Estimates, from a fitted model

# ML-estimated Debye temperature θ_D [K]; ML-estimated bulk modulus B [GPa]; ML-estimated thermal conductivity [W/(m K)]; ML-estimated formation enthalpy [eV/atom]; ML-estimated volume per atom V₀ [Å³/atom]
WO$_{1.8}$F$_{1.2}$: 310 100 19.3 -2.3 13.6
LuFe$_4$Ir: 315 150 12.3 -0.26 14.4
Im-3m In7Rh3: 269 110 22.8 -0.41 20
NaSi$_2$Au$_4$: 192 100 21.2 -0.21 18.3
cubic Cr$_{0.07}$Ni$_{0.93}$ (Fm$\bar{3}$m): 467 200 47.8 0.01 10.9
LaAl2P2: 376 77 15.2 -1.0 22
tetragonal Ba$_2$TbPr$_2$NdSe$_2$ (P4mm): 167 35 3.38 -1.2 34
MnIrSi: 353 170 9.0 -0.58 14.0
Nb$_2$PtC: 381 260 19.8 -0.65 13.9
NaMn$_2$Sn$_2$P$_3$O$_{14}$: 481 90 2.40 -2.4 12.4
Tb$_3$Cu$_3$As$_4$: 308 90 2.30 -1.0 18.9
Hf$_2$La$_2$Se$_7$: 224 66 0.79 -1.9 25
TiTa2: 210 150 15.5 -0.02 18.0
Ge0.95Co1.25Sn0.05: 394 160 8.2 -0.20 12.9
rhombohedral PtMnO$_2$ (R$\bar{3}$m): 360 190 75 -1.4 11.8
SrI: 144 22 11.9 -1.6 39
Ta4Ni3Te16: 166 40 8.6 -0.33 26
InPt$_2$: 228 190 14.0 -0.49 16.7
Co0.6Zr0.4: 330 150 9.9 -0.37 14.8
V3SiIr: 416 220 9.4 -0.56 13.5
Lu0.82Sc0.18MnSi: 356 110 3.24 -0.63 17.3
Hf$_{0.7}$Ti$_{0.3}$: 250 100 19.9 -0.04 21
Sr$_5$In$_4$Bi$_5$: 147 33 4.27 -0.67 33
Li$_{0.95}$K$_{0.05}$: 284 11 57 0.01 24